Zn$_2$Mg$_6$Zr (P4/mmm) / ML-r²SCAN / ρλ: 14.3 ×10⁻¹⁶ Ω m²
PtAg$_4$Ni$_3$Cd$_2$ (I-4m2) / ML-r²SCAN / ρλ: 12.4 ×10⁻¹⁶ Ω m²
Nd1 Pt2 Si2 (I4/mmm) / ML-r²SCAN / ρλ: 11.5 ×10⁻¹⁶ Ω m²
Co$_8$CrV$_4$Mn$_9$ (I4/m) / ML-r²SCAN / ρλ: 22.1 ×10⁻¹⁶ Ω m²
Zr10In3Sb3 (P-62m) / ML-r2SCAN+rVV10 / ρλ: 30.0 ×10⁻¹⁶ Ω m²
Cu$_4$Ge (Imma) / ML-r²SCAN / ρλ: 10.5 ×10⁻¹⁶ Ω m²
Cu$_4$BaPd$_3$ (I4/mmm) / ML-r²SCAN / ρλ: 22.7 ×10⁻¹⁶ Ω m²
Ga$_2$Cu$_5$Te$_7$ (C2) / ML-r2SCAN+rVV10 / ρλ: 27.1 ×10⁻¹⁶ Ω m²